Surrogate-model predictions

Q: What does surrogate HSE06 give for As at a N site paired with P replacing a N atom in wurtzite AlN?
A: The fixed-charge binding energy (q = +3) is 0.96 eV.